Approximate values from a learned model for known or invented materials (not calculations):

MgB9N [R-3m], substitutional carbon impurity at the nitrogen site (C_N), in the growth that favours it most
functional: ML-r2SCAN with HSE06 band edges
remark: further charges may be stable
formation energy (E_F = E_g/2): 0.2 eV

NpNaN2 [C2/m], neptunium vacancy (V_Np), in the growth that favours it most
functional: ML-r2SCAN with HSE06 band edges
remark: further charges may be stable
formation energy (E_F = E_g/2): 5.2 eV

SnSr2SiN4 [P21], substitutional lithium impurity at the strontium site (Li_Sr)
functional: an ML model of the study of a defect (r2SCAN, against HSE06's band edges, with one trapped carrier's self-interaction removed)
remark: further charges may be stable
E_form (mid-gap Fermi level, growth conditions favoring the defect): 1.2 eV

Sr2ZnO3 [Pnma], Li on Sr's site, in the growth that favours it most
functional: ML-r2SCAN with HSE06 band edges
remark: further charges may be stable
formation energy (E_F = E_g/2): 0.4 eV

BaMg2Sb2 [P-3m1], Al on Mg's site, in the growth that favours it most
functional: ML-r2SCAN+rVV10 with HSE06 band edges
remark: further charges may be stable
formation energy (E_F = E_g/2): 0.1 eV

Sb2Te3 [R-3m], N on Te's site, in the growth that favours it most
functional: ML-r2SCAN+rVV10 with HSE06 band edges
remark: further charges may be stable
formation energy (E_F = E_g/2): 2.6 eV

Mo2BiAgO8 [I-4], interstitial carbon atom (C_i), in the growth that favours it most
functional: ML-r2SCAN with HSE06 band edges
remark: further charges may be stable
formation energy (E_F = E_g/2): 3.2 eV

InCu2AsS4 [I-4], interstitial oxygen atom (O_i), in the growth that favours it most
functional: ML-r2SCAN with HSE06 band edges
remark: further charges may be stable
formation energy (E_F = E_g/2): 1.2 eV

Dy2MgO4 [Fd-3m], native dysprosium interstitial (Dy_i)
functional: an ML model of the study of a defect (r2SCAN, against HSE06's band edges)
remark: further charges may be stable
E_form (mid-gap Fermi level, growth conditions favoring the defect): -1.9 eV

LaCuOS (lanthanum copper oxysulfide) [P4/nmm], substitutional zirconium impurity at the lanthanum site (Zr_La), in the growth that favours it most
functional: ML-r2SCAN with HSE06 band edges
remark: further charges may be stable
formation energy (E_F = E_g/2): 1.4 eV

ScSbSe3 [P21/m], substitutional oxygen impurity at the antimony site (O_Sb), in the growth that favours it most
functional: ML-r2SCAN+rVV10 with HSE06 band edges
remark: further charges may be stable
formation energy (E_F = E_g/2): 1.0 eV

BiNdO3 [Pnma], oxygen vacancy (V_O), in the growth that favours it most
functional: ML-r2SCAN with HSE06 band edges
remark: further charges may be stable
formation energy (E_F = E_g/2): 1.8 eV

Sr3As4 [Fdd2], substitutional germanium impurity at the arsenic site (Ge_As), in the growth that favours it most
functional: ML-r2SCAN+rVV10 with HSE06 band edges
remark: further charges may be stable
formation energy (E_F = E_g/2): 1.0 eV

RbTaO3 (rubidium tantalate) [C2/m], substitutional titanium impurity at the tantalum site (Ti_Ta), in the growth that favours it most
functional: ML-r2SCAN with HSE06 band edges
remark: further charges may be stable
formation energy (E_F = E_g/2): 0.2 eV

AlMg2CuSe4 [I-42m], magnesium vacancy (V_Mg), in the growth that favours it most
functional: ML-r2SCAN with HSE06 band edges
remark: further charges may be stable
formation energy (E_F = E_g/2): 0.8 eV

Hg3MgS4 [P-43m], substitutional aluminum impurity at the magnesium site (Al_Mg), in the growth that favours it most
functional: ML-r2SCAN+rVV10 with HSE06 band edges
remark: further charges may be stable
formation energy (E_F = E_g/2): -0.7 eV

AgMg2GaS4 [I-42m], S vacancy, in the growth that favours it most
functional: ML-r2SCAN with HSE06 band edges
remark: further charges may be stable
formation energy (E_F = E_g/2): 2.6 eV

ZnY2BaTe5 [I4/mcm], substitutional scandium impurity at the zinc site (Sc_Zn), in the growth that favours it most
functional: ML-r2SCAN+rVV10 with HSE06 band edges
remark: further charges may be stable
formation energy (E_F = E_g/2): 0.8 eV

ZnLa2BaS5 [I4/mcm], substitutional zirconium impurity at the lanthanum site (Zr_La), in the growth that favours it most
functional: ML-r2SCAN with HSE06 band edges
remark: further charges may be stable
formation energy (E_F = E_g/2): 0.7 eV

Sn4SF6 [Cmc21], Fe on Sn's site, in the growth that favours it most
functional: ML-r2SCAN+rVV10 with HSE06 band edges
remark: further charges may be stable
formation energy (E_F = E_g/2): 1.4 eV

TiZnCuKSe3S [Ama2], substitutional phosphorus impurity at the sulfur site (P_S)
functional: an ML model of the study of a defect (r2SCAN, against HSE06's band edges, with one trapped carrier's self-interaction removed)
remark: further charges may be stable
E_form (mid-gap Fermi level, growth conditions favoring the defect): 1.5 eV

Na3Sr2PaSe6 [C2/m], palladium atom occupying a protactinium lattice site
functional: an ML model of the study of a defect (r2SCAN+rVV10, against HSE06's band edges)
remark: further charges may be stable
E_form (mid-gap Fermi level, growth conditions favoring the defect): 1.5 eV

GaAgSeS [I212121], substitutional scandium impurity at the gallium site (Sc_Ga)
functional: an ML model of the study of a defect (r2SCAN, against HSE06's band edges)
remark: further charges may be stable
E_form (mid-gap Fermi level, growth conditions favoring the defect): 0.8 eV

YAsO4 (yttrium arsenate) [I41/amd], oxygen vacancy (V_O), in the growth that favours it most
functional: ML-r2SCAN with HSE06 band edges
remark: further charges may be stable
formation energy (E_F = E_g/2): 0.8 eV